Estimates from a network trained on simulations for possibly hypothetical materials (not simulated directly).

[an ML model of the study of adsorption in HSE06+D4 (starting from r²SCAN's structures)] MgTa2Cu(100) surface (space group #129): CO adsorption energy (HSE06+D4) = -2.9 eV
[an ML model of the study of adsorption in HSE06 (starting from r²SCAN+rVV10's structures)] Sb23Ag17(001) surface (space group #1): oxygen adsorption energy calculated with the HSE06 hybrid functional = 1.2 eV